Task: estimate the ML-r²SCAN+rVV10 result for amorphous As-Te-Sn-Ge (36 at.% Te, 16 at.% Sn and 8 at.% Ge, balance As) (remark: a learned potential made the glass).
Answer: formation energy 0.0 eV per atom

Q: What does ML-r²SCAN+rVV10 give for Ca-terminated CaSnO₃(010) covered by Cd(0001) (remark: this method failed a lab check)?
A: The ideal work of separation is 0.7 J m⁻².

Task: estimate the ML-r²SCAN with HSE06's shift result for amorphous Hf-Si-Ti-O (cation ratio Hf:Si:Ti = 81:13:6) (remark: a learned potential made the glass; this method failed a lab check).
Answer: estimated Tauc optical gap 4.6 eV

Task: estimate the ML-r²SCAN+U result for manganese titanium oxide (MnTi₂O₅) (Pbcn, orthorhombic) (300 K).
Answer: k_L (no isotope scattering) 6 W/(m K)

Q: What does ML-HSE06 give for zirconium nickel platinum phosphide (Zr₂NiPt₃P₄) (P-4m2, tetragonal)?
A: The estimated bandgap is 0.0 eV.

Q: What does ML-r2SCAN give for Hf₆Mg₂Cd₃AgPd₉ (Pmm2, orthorhombic)?
A: The enthalpy of formation is -0.6 eV per atom.

Q: What does ML-HSE06 with spin–orbit coupling give for Si₀.₄₃₇₅Ge₀.₄₃₇₅Sn₀.₁₂₅/Si₀.₃₄₃₇₅Ge₀.₆₅₆₂₅ (substrate: GaAs(001)) (remark: this method failed a lab check)?
A: The conduction band offset (second layer relative to the first layer) is 0.0 eV.

Task: estimate the ML-r2SCAN result for the diamond(111)–Y₅Sn₃ interface.
Answer: interfacial energy 3.0 J m⁻²

Q: What does ML-r2SCAN give for the (011) surface plane of magnesium zinc cesium oxide (MgZnCsO₄) (Immm, orthorhombic)?
A: The work function Φ is 3.9 eV.

Task: estimate the ML-r2SCAN result for the (001) surface plane of intermetallic La₂TmRe₂ (I4/mmm, tetragonal).
Answer: surface energy 0.6 J m⁻²

Task: estimate the ML model of a dielectric-dependent hybrid with spin–orbit coupling result for KTaO₃/Ba₀.₅Pb₀.₅TiO₃ (substrate: Ba₀.₅Sr₀.₅TiO₃(001)) (remark: this method failed a lab check).
Answer: conduction band offset (second layer relative to the first layer) -0.2 eV

Q: What does ML-r2SCAN give for Cr in dilute solid solution in bcc In?
A: The solution energy relative to the elemental solute is 0.8 eV.